{"compound": "a-Se-Si-P (35 at.% Si and 25 at.% P, balance Se)", "method": "ML-r2SCAN+rVV10", "remark": "a learned potential made the glass", "material density [g/cm^3]": 3.10}
{"compound": "a-Se-As-Ga (34 at.% As and 10 at.% Ga, balance Se)", "method": "ML-r2SCAN+rVV10", "remark": "a learned potential made the glass", "material density [g/cm^3]": 4.52}
{"compound": "amorphous silicon indium phosphorus oxide (Si0.67In0.2P0.13O1.965)", "method": "ML-r2SCAN+rVV10", "remark": "a learned potential made the glass", "material density [g/cm^3]": 3.01}
{"compound": "amorphous Te66P34 oxide", "method": "ML-r2SCAN+rVV10", "remark": "a learned potential made the glass", "material density [g/cm^3]": 4.79}
{"compound": "a-As-Sb-Ta (31 at.% Sb and 25 at.% Ta, balance As)", "method": "ML-r2SCAN+rVV10", "remark": "a learned potential made the glass", "material density [g/cm^3]": 7.91}
{"compound": "amorphous La56Zr22Hf22 oxide", "method": "ML-r2SCAN+rVV10", "remark": "a learned potential made the glass", "material density [g/cm^3]": 6.73}
{"compound": "amorphous gallium titanium germanium oxide (Ga0.37Ti0.34Ge0.29O1.815)", "method": "ML-r2SCAN+rVV10", "remark": "a learned potential made the glass", "material density [g/cm^3]": 4.35}
{"compound": "amorphous phosphorus aluminum oxide (P0.77Al0.23O2.27)", "method": "ML-r2SCAN+rVV10", "remark": "a learned potential made the glass", "material density [g/cm^3]": 2.46}
{"compound": "Fe-B-Ni metallic glass (18 at.% B and 5 at.% Ni, balance Fe)", "method": "ML-r²SCAN", "remark": "a learned potential made the glass", "material density [g/cm^3]": 7.45}
{"compound": "a-Se-Te-Ge (18 at.% Te and 8 at.% Ge, balance Se)", "method": "ML-r2SCAN+rVV10", "remark": "a learned potential made the glass", "material density [g/cm^3]": 4.55}
{"compound": "amorphous hafnium silicon strontium oxide (Hf0.5Si0.27Sr0.23O1.77)", "method": "ML-r2SCAN+rVV10", "remark": "a learned potential made the glass", "material density [g/cm^3]": 6.28}
{"compound": "amorphous tantalum titanium zinc oxide (Ta0.52Ti0.27Zn0.21O2.05)", "method": "ML-r2SCAN+rVV10", "remark": "a learned potential made the glass", "material density [g/cm^3]": 6.58}